Machine-learning estimates, not calculations

Q: What does ML-predicted r²SCAN+rVV10 give for tetragonal TaMoN (001) with an orthorhombic RuB2 (001) overlayer?
A: The work of separation W_sep is 2.28 J/m².